Neural-network predictions for real and hypothetical materials (not calculations).

crystal & symmetry & method & αV/3 at 300 K [×10⁻⁶ K⁻¹] \\
\hline
Ba3In2Si3 & Cmcm & ML-r²SCAN & 15.9 \\